Values estimated by a neural network for possibly hypothetical materials (not simulated directly).

MoAg2S4 homobilayer; ML-r2SCAN+rVV10 (remark: this method failed a lab check); interfacial work of separation: 0.247 J/m²
bilayer YOCl; ML-r2SCAN+rVV10 (remark: this method failed a lab check); interfacial work of separation: 0.266 J/m²
Ta2PtSe6 homobilayer; ML-r2SCAN+rVV10 (remark: this method failed a lab check); interfacial work of separation: 0.343 J/m²
YBr3 homobilayer; ML-r2SCAN+rVV10 (remark: this method failed a lab check); interfacial work of separation: 0.160 J/m²
CdC4N2H4Cl2 homobilayer; ML-r2SCAN+rVV10 (remark: this method failed a lab check); interfacial work of separation: 0.323 J/m²
LaCSe homobilayer; ML-r2SCAN+rVV10 (remark: this method failed a lab check); interfacial work of separation: 0.327 J/m²
NbS2Br2 homobilayer; ML-r2SCAN+rVV10 (remark: this method failed a lab check); interfacial work of separation: 0.224 J/m²
SnTe homobilayer; ML-r2SCAN+rVV10 (remark: this method failed a lab check); interfacial work of separation: 0.387 J/m²
bilayer LaHI2; ML-r2SCAN+rVV10 (remark: this method failed a lab check); interfacial work of separation: 0.206 J/m²
Au2S homobilayer; ML-r2SCAN+rVV10 (remark: this method failed a lab check); interfacial work of separation: 0.357 J/m²
PtC2N2S2 homobilayer; ML-r2SCAN+rVV10 (remark: this method failed a lab check); interfacial work of separation: 0.231 J/m²
NaTa2S4 homobilayer; ML-r2SCAN+rVV10 (remark: this method failed a lab check); interfacial work of separation: 0.377 J/m²
Al2SeTe2 homobilayer; ML-r2SCAN+rVV10 (remark: this method failed a lab check); interfacial work of separation: 0.227 J/m²
PdSSe homobilayer; ML-r2SCAN+rVV10 (remark: this method failed a lab check); interfacial work of separation: 0.408 J/m²
bilayer NaNbCl6; ML-r2SCAN+rVV10 (remark: this method failed a lab check); interfacial work of separation: 0.219 J/m²
NbPdTe5 homobilayer; ML-r2SCAN+rVV10 (remark: this method failed a lab check); interfacial work of separation: 0.357 J/m²